# Output of a DFT surrogate for real and hypothetical materials (not calculations)

Calculations on AlCu2La4Mg10Ni4 (space group P2/m, No. 10) with ML-r2SCAN meta-GGA yield an elastic constant (C33) of 85 GPa.
Calculations on Ge3LaPt (space group I4mm, No. 107) with ML-r2SCAN meta-GGA yield an elastic constant (C33) of 171 GPa.
With ML-r2SCAN meta-GGA, we obtain for N2OsTc3 (space group P-6m2, No. 187) an elastic constant (C33) of 625 GPa.
Calculations on Gd4O9Sr3 (space group R3, No. 146) with ML-r2SCAN meta-GGA yield an elastic constant (C33) of 186 GPa.
With ML-r2SCAN meta-GGA, we obtain for RuSn8 (space group P321, No. 150) an elastic constant (C33) of 95 GPa.
Calculations on B6Cl6CoH18IrN12 (space group P-1, No. 2) with ML-r2SCAN+rVV10 yield an elastic constant (C33) of 44 GPa.
With ML-r2SCAN+rVV10 and r2SCAN, we obtain for Au2Se3Zr (space group Cmc21, No. 36) an elastic constant (C33) of 82 GPa.
Calculations on IrRhSi2Zr (space group I-4m2, No. 119) with ML-r2SCAN meta-GGA yield an elastic constant (C33) of 358 GPa.
With ML-r2SCAN+rVV10, we obtain for CoNb4Ru7S32V4 (space group Pmm2, No. 25) an elastic constant (C33) of 101 GPa.
Calculations on Ag3Al4Pt6ScTi4 (space group P4/mmm, No. 123) with ML-r2SCAN meta-GGA yield an elastic constant (C33) of 201 GPa.
Calculations on Au16In8La7SrZn8 (space group P4/nmm, No. 129) with ML-r2SCAN meta-GGA yield an elastic constant (C33) of 114 GPa.
With ML-r2SCAN+rVV10, we obtain for barium monofluoride (space group P4/nmm, No. 129) an elastic constant (C33) of 48 GPa.
Calculations on BiCoLa2Sn (space group P4/mmm, No. 123) with ML-r2SCAN+rVV10 yield an elastic constant (C33) of 141 GPa.
With ML-r2SCAN meta-GGA, we obtain for CrIn5La (space group P4/mmm, No. 123) an elastic constant (C33) of 91 GPa.
With ML-r2SCAN meta-GGA, we obtain for Fe4Zn2GaSn (space group C2/m) an elastic constant (C33) of 226 GPa.
Calculations on MnCo6Au5 (space group Immm) with ML-r2SCAN meta-GGA yield an elastic constant (C33) of 218 GPa.